Estimates for ideal, clean interfaces

{"compound": "tetragonal diplatinum silicide (100) grown on body-centered cubic tantalum (100)", "method": "ML-estimated r2SCAN+rVV10", "work of separation [J m-2]": 4.52}
{"compound": "trigonal titanium diselenide (0001) grown on α-Ti3AlC2 (0001)", "method": "ML-estimated r2SCAN+rVV10", "work of separation [J m-2]": 2.89}
{"compound": "α-V3S (101) grown on cubic actinium dihydride (110)", "method": "ML-estimated r2SCAN+rVV10", "work of separation [J m-2]": 1.62}
{"compound": "tetragonal ditantalum silicide (211) grown on hexagonal titanium diboride (0001)", "method": "ML-estimated r2SCAN+rVV10", "work of separation [J m-2]": 5.15}
{"compound": "orthorhombic LiC (101) grown on distorted antiperovskite Ca3AsN (100)", "method": "ML-estimated r2SCAN+rVV10", "work of separation [J m-2]": 1.14}
{"compound": "P-6m2 NbN(10-10) on P63/mmc Ti3Al(0001)", "method": "ML-estimated r2SCAN+rVV10", "work of separation [J m-2]": 4.09}
{"compound": "monoclinic niobium ditelluride (20-1) grown on D019 trititanium aluminide (0001)", "method": "ML-estimated r2SCAN+rVV10", "work of separation [J m-2]": 1.79}
{"compound": "chromium (110) deposited on molybdenum trioxide (100)", "method": "ML-estimated r2SCAN+rVV10", "remark": "this method failed a lab check: a work of adhesion's change between two substrates", "work of separation [J m-2]": 2.35}
{"compound": "P63/mmc TaS2(0001) on Cmcm Zr3AlN(010)", "method": "ML-estimated r2SCAN+rVV10", "work of separation [J m-2]": 3.24}
{"compound": "M-LiTa3O8 (110) grown on orthorhombic dicalcium germanide (011)", "method": "ML-estimated r2SCAN+rVV10", "work of separation [J m-2]": 1.21}
{"compound": "trigonal tantalum hemicarbide (0001) grown on orthorhombic potassium cuprate(III) (010)", "method": "ML-estimated r2SCAN+rVV10", "remark": "this method failed a lab check: work of separation", "work of separation [J m-2]": 0.37}
{"compound": "niobium (110) deposited on TiAl-terminated Ti3AlC (001)", "method": "ML-estimated r2SCAN+rVV10", "remark": "this method has passed no lab check, and failed one on pairs that react", "work of separation [J m-2]": 3.41}
{"compound": "hexagonal hafnium diboride (10-11) grown on orthorhombic copper germanium telluride (010)", "method": "ML-estimated r2SCAN+rVV10", "work of separation [J m-2]": 1.67}
{"compound": "hexagonal tungsten mononitride (0001) grown on rhombohedral aluminum fluoride (11-20)", "method": "ML-estimated r2SCAN+rVV10", "remark": "this method failed a lab check: work of separation", "work of separation [J m-2]": 0.9}
{"compound": "D019 trititanium aluminide (0001) grown on tetragonal pentatantalum trisilicide (101)", "method": "ML-estimated r2SCAN+rVV10", "work of separation [J m-2]": 4.36}
{"compound": "rhombohedral RbSmS2 (10-14) grown on foordite tin niobate (100)", "method": "ML-estimated r2SCAN+rVV10", "work of separation [J m-2]": 0.43}
{"compound": "P-1 Bi4O7(010) on R-3m TlErS2(0001)", "method": "ML-estimated r2SCAN+rVV10", "work of separation [J m-2]": 0.6}
{"compound": "B1 magnesium oxide (100) grown on orthorhombic potassium aurate (011)", "method": "ML-estimated r2SCAN+rVV10", "work of separation [J m-2]": 0.76}
{"compound": "B2 PrCd (110) grown on tetragonal Nb3B2 (100)", "method": "ML-estimated r2SCAN+rVV10", "work of separation [J m-2]": 2.97}
{"compound": "Pm-3m UO3(110) on I-42d MgSiAs2(101)", "method": "ML-estimated r2SCAN+rVV10", "work of separation [J m-2]": 1.08}
{"compound": "Pd(111) on B-ended ZrB2(0001) (aluminium diboride structure)", "method": "ML-estimated r2SCAN+rVV10", "remark": "this method has passed no lab check, and failed one on pairs that react", "work of separation [J m-2]": 4.66}
{"compound": "orthorhombic Pd3S (001) grown on cubic tantalum carbide (100)", "method": "ML-estimated r2SCAN+rVV10", "work of separation [J m-2]": 2.22}
{"compound": "hexagonal scandium diboride (10-11) grown on cubic cadmium fluoride (110)", "method": "ML-estimated r2SCAN+rVV10", "remark": "this method failed a lab check: work of separation", "work of separation [J m-2]": 2.08}
{"compound": "Fm-3m NbN(100) on Fm-3m PbSe(100)", "method": "ML-estimated r2SCAN+rVV10", "remark": "this method failed a lab check: work of separation", "work of separation [J m-2]": 1.12}